Surrogate-model predictions

Fm-3m Ni(111) on Pnma NiGe(001) | ML-predicted r²SCAN+rVV10 | work of separation: 3.3 J/m²
MoN (10−11)/Zn (0001) interface | ML-predicted r²SCAN+rVV10 (remark: this method has passed no lab check, and failed one on pairs that react) | work of separation: 2.16 J/m²